Estimated by a model fitted to DFT

Compound  Space group  Case  Method  Remark  Result
monoclinic ZrO2  P21/c  Li_Zr substitutional defect immediately neighbouring Mg occupying one Zr site  ML-predicted HSE06  shallow levels aren't counted  -3/-5 level below the conduction band minimum 2.84 eV
3C-SiC  -  Sn_Si substitutional defect paired with substitutional Au on the Si site at nearest-neighbour distance  ML-HSE06  -  fixed-charge binding energy (q = 0) 0 eV
hexagonal BN  -  nearest-neighbour pair of the Cl-on-N substitution and a single N atom replacing B  ML-HSE06  -  defect-pair binding energy for Cl_N(0) + N_B(0) → Cl_N–N_B(0) 4.12 eV
Hf0.5Zr0.5O2 in hafnia's polar orthorhombic form, with Hf and Zr in alternate (001) planes  -  Ga_Hf-S_O complex  ML-HSE06  -  fixed-charge binding energy for Ga_Hf(-3) + S_O(0) → Ga_Hf–S_O(-3) 0.97 eV
baddeleyite-type HfO2  -  Fe atom at an interstitial site beside substitutional In on the Hf sublattice  estimated HSE06  -  pair binding energy (In_Hf(-1) + Fe_i(+4) → In_Hf–Fe_i(+3)) 1.42 eV
alpha-BeO  -  C on Be's site next to Ta on Be's site  ML-predicted HSE06  shallow levels aren't counted  -2/-3 level relative to the VBM 7.75 eV
wurtzite GaN  P63mc  nearest-neighbor pair of interstitial N and a La_Ga substitution  ML-HSE06  -  binding energy (positive if they attract) (La_Ga(0) + N_i(+1) → La_Ga–N_i(+1)) -0.01 eV
hafnon, HfSiO4  -  first-neighbour pair formed by substitutional Zr on the Hf site and the Al-on-Si substitution  ML-predicted HSE06  -  binding energy when E_F lies at mid-gap 0.07 eV
α-Al2O3  R-3c  Be in place of one Al atom next to an O atom at an interstitial site  ML-predicted HSE06  shallow levels aren't counted  +1/0 thermodynamic level (from VBM) 1.16 eV
wurtzite ZnO  -  yttrium replacing a zinc atom next to an extra, interstitial lithium atom  ML-estimated HSE06  -  binding energy (positive if they attract) (Fermi level at the valence band's top) -0.39 eV
bulk 2H-WSe2  -  extra K atom between lattice sites and one B atom in place of a host W atom on neighbouring sites  surrogate HSE06  -  Fermi-level-dependent binding energy at the valence band's top 0.53 eV
MgO  Fm-3m  S_O-Sn_Mg complex  estimated HSE06  -  fixed-charge binding energy (q = -2) 0.59 eV
InGaZnO4  P2/m  lithium atom at an interstitial site beside zirconium on the indium site, an ordered alloy  ML-predicted HSE06  -  binding energy (attraction positive) for Zr_In(+1) + Li_i(+1) → Zr_In–Li_i(+2) -0.25 eV
ZB GaAs  -  Te on the As site beside a Mo atom occupying a Ga site  ML-HSE06  shallow levels aren't counted  ε(+1/0) above the valence band maximum 0.76 eV
cubic Y2O3  -  substitutional Si on the Y sublattice beside substitutional Be on the Y sublattice  estimated HSE06  shallow levels aren't counted  transition level below conduction band (0/-2) 0.82 eV
zinc-blende CdTe  -  diffusing Au interstitials with charge +1  estimated r2SCAN  -  migration barrier 0.4 eV
quartz (SiO2)  P3221  Li on Si's site next to Li on Si's site  ML-estimated HSE06  shallow levels aren't counted  -2/-4 ionization level above the VBM 5.28 eV
wurtzite AlN  P63mc  Li on Al's site next to Sn on Al's site  ML-HSE06  -  Fermi-level-dependent binding energy at the valence band's top -0.17 eV
β-Si3N4  -  Na_Si-V_Si complex  ML-predicted HSE06  shallow levels aren't counted  E(-4/-5) − E_VBM 3.48 eV
rutile GeO2  P42/mnm  nearest-neighbour pair of substitutional Ca on the Ge site and Be at an interstitial site  estimated HSE06  -  E_B (neutral) 7.55 eV
hexagonal La2O3  -  C on O's site next to Ga on O's site  ML-HSE06  shallow levels aren't counted  transition level above valence band (+3/+1) 2.88 eV
Ge-I  -  vacancy of Ge next to interstitial Co  ML-HSE06  -  charge-neutral pair binding energy 1.84 eV
zinc-blende GaSb  -  Ga substituting for Sb paired with Lu replacing a Ga atom  estimated HSE06  -  binding energy (positive if they attract) (Fermi level at mid-gap) 0.17 eV
bixbyite In2O3  -  single Mn atom replacing In next to substitutional Be on the In site  estimated HSE06  -  binding energy of the pair in charge state +2 0.3 eV